These calculated values have been blurred a little, so none is exact

When Ca on Al's site next to Zr on Al's site in alpha-Al2O3 in R-3c is calculated with approximate HSE, the ε(2+/+) − Ev is 0.56 eV.